Estimates for ideal, clean interfaces

With ML-predicted r2SCAN+rVV10, we obtain for CrB(010) (Cmcm) on top of SnO2(110) (P4_2/mnm) (remark: this method failed a lab check: work of separation) an interface separation energy of 2.48 J/m^2. Calculations on BaBiO3(10-1) (C2/m) on top of LaYO3(100) (Pnma) with ML-predicted r2SCAN+rVV10 yield an interface separation energy of 1.69 J/m^2. With ML-predicted r2SCAN+rVV10, we obtain for HfRu(100) (Pm-3m) on top of NiSi(011) (Pnma) an interface separation energy of 4.6 J/m^2. Calculations on SrPd5(11-21) (P6/mmm) on top of GaN(10-10) (P6_3mc) with ML-predicted r2SCAN+rVV10 (remark: this method failed a lab check: work of separation) yield an interface separation energy of 2.29 J/m^2. Calculations on I4/mmm Pa(101) on P6/mmm YCu5(11-21) with ML-predicted r2SCAN+rVV10 yield an interface separation energy of 3.5 J/m^2. With ML-predicted r2SCAN+rVV10, we obtain for WC(11-20) (P-6m2) on top of Ni3C(01-12) (R-3c) an interface separation energy of 4.57 J/m^2. Calculations on Cu(100) (Fm-3m) on top of YAg(111) (Pm-3m) with ML-predicted r2SCAN+rVV10 yield an interface separation energy of 2.65 J/m^2. Calculations on the Pd(001)–YSi(111) (CrB structure) interface with ML-predicted r2SCAN+rVV10 (remark: this method has passed no lab check, and failed one on pairs that react) yield a work of interfacial separation per unit area of 3.93 J/m^2. Calculations on Pm-3m BaSnO3(100) on Fd-3m Co3O4(100) with ML-predicted r2SCAN+rVV10 yield an interface separation energy of 2.24 J/m^2. With ML-predicted r2SCAN+rVV10, we obtain for P63/mmc C(0001) on Pnma Sr2Si(100) (remark: this method failed a lab check: work of separation) an interface separation energy of 0.62 J/m^2. Calculations on NdSF(001) (P4/nmm) on top of MoS2(0001) (R3m) with ML-predicted r2SCAN+rVV10 yield an interface separation energy of 0.31 J/m^2. Calculations on NbTe2(20-1) (C2/m) on top of MoO2(10-1) (P2_1/c) with ML-predicted r2SCAN+rVV10 yield an interface separation energy of 0.36 J/m^2.